an ML model of a dielectric-dependent hybrid with spin–orbit coupling predicts that AgNbO3/LaSc0.5Ga0.5O3 on a (001) AgNbO3 substrate (remark: this method failed a lab check) has a conduction-band edge of the second layer above that of the first layer of 3.5 eV.